A fitted model's guesses for materials that may not exist (not simulated directly):

ML-DFT (r2SCAN) run on Sc₂Mn₂Ge₂As in I4/mmm finished: crystal density = 5.5 g cm⁻³
ML-DFT (r2SCAN) run on Pt2MnGe4 in R-3m finished: interband ε_2 at 2 eV = 20
ML-DFT (r2SCAN) run on RaKB₉O₁₅ in Pmn2₁, at 300 K finished: percentage contribution of tunneling to thermal conductivity = 23
ML-DFT (r2SCAN) run on intermetallic La₃Y₂Ta₄Pd₅ in I4mm finished: interband ε_2 at 5 eV = 9
ML-r2SCAN+rVV10 with HSE06 band edges run on Zn₂SSe in R3m, Se-on-S antisite defect, in the growth that favours it most (remark: further charges may be stable) finished: E_form at the VBM (q = 0) = 0.0 eV
ML-DFT (r2SCAN) run on NiMoO4 in P3121 finished: crystal density = 3.9 g cm⁻³
ML-r2SCAN, against HSE06's band edges run on Ag2CdGeS4 in Pna21, B on Ge's site finished: trap depth of the deepest defect level, relative to the nearest band edge = 0.38 eV
ML-DFT (r2SCAN) run on yttrium manganese nickel silicide (YMnNiSi₂) in P4/nmm finished: abs(P(E_F)) = 0 %
ML-DFT (r2SCAN) run on Sr₂CaGe₂O₇ in P4̄2₁m finished: magnetic moment per atom = 0.00 Bohr magnetons per atom
ML-r2SCAN+rVV10 run on amorphous Hf-Lu-O (cation ratio Hf:Lu = 66:34) (remark: a learned potential made the glass) finished: mean bond distance = 2.15 Å
ML-r2SCAN shifted to the HSE06 gap+SOC run on PbP₆N₁₂H₄ in Fmm2 finished: ideal solar cell efficiency for a 0.5 μm thick absorber with direct absorption only = 0 %
ML-DFT (r2SCAN) run on ZnCd₆Si₂Pb₃ in C2/c finished: CIELAB lightness = 86